orthorhombic Sc2SeO6 in #58
functional: ML-r²SCAN
binding energy of the hole polaron: 354 meV